ML estimates for possibly hypothetical materials (not calculations).

WIr3/BP (110) was studied in ML-r²SCAN, where its interface energy equals 1.99 J/m².